Estimated by a model fitted to DFT

When a nearest-neighbor pair of a W_Hf substitution and a Ca_Hf substitution in polar orthorhombic HfO2 is calculated with surrogate HSE06, the energy released by the reaction Ca_Hf(-2) + W_Hf(-4) → Ca_Hf–W_Hf(-6) is -0.98 eV.
We ran ML-predicted r2SCAN on substitutional Hf on the Si sublattice diffusing with a Si vacancy, q = -2 in 4H-SiC and found that its migration barrier is 3.45 eV.
We ran ML-estimated HSE06 on the nearest-neighbour pair of Ta on the Ga sublattice and substitutional La on the Ga site in wurtzite GaN and found that its binding energy for E_F pinned at the valence band's top is 0.09 eV.
We ran surrogate HSE06 on the Al monovacancy as a nearest neighbour of substitutional Be on the Al site in α-Al2O3 and found that its pair binding energy at total charge +2 is 0.93 eV.
We ran ML-estimated r2SCAN on Co(i) [0] in ZrO2 (monoclinic) and found that its migration enthalpy is 2.05 eV.